Estimates for ideal, clean interfaces

crystal  functional  remark  W$_{sep}$ [J m-2]
LaZn(110)/TaB$_2$(10$\bar{1}$1) interface  surrogate r²SCAN+rVV10  -  2.6
GaP(110)/Gd$_3$BiO$_3$(20$\bar{1}$) interface  surrogate r²SCAN+rVV10  -  1.5
NbPd$_3$(101)/Li$_3$Sb(111) interface  surrogate r²SCAN+rVV10  this method failed a lab check: work of separation  1.8
SrF$_2$(110)/KErS$_2$(10$\bar{1}$4) interface  surrogate r²SCAN+rVV10  -  0.7
TiSe$_2$(0001)/Na$_3$OCl(100) interface  surrogate r²SCAN+rVV10  this method failed a lab check: work of separation  0.5
Pm-3m TmAu(110) on Fm-3m TiN(100)  surrogate r²SCAN+rVV10  -  1.8
Ir(110)/ZrSe$_2$(0001) interface  surrogate r²SCAN+rVV10  this method failed a lab check: work of separation  1.6
HoHg(110)/CuInSe$_2$(101) interface  surrogate r²SCAN+rVV10  this method failed a lab check: work of separation  1.9
Fm-3m Al(100) on Cmcm ZrSi2(021)  surrogate r²SCAN+rVV10  -  2
W(110) on B-type pentoxide-type Ta$_2$O$_5$(110)  surrogate r²SCAN+rVV10  this method failed a lab check: a work of adhesion's change between two substrates  1.7
R-3m RbLaS2(0001)/P312 SrGeTeO6(11-22)  surrogate r²SCAN+rVV10  -  0.3
Ti$_3$Se$_4$(10$\bar{1}$0)/4H SiC(11$\bar{2}$0) interface  surrogate r²SCAN+rVV10  this method failed a lab check: work of separation  1.5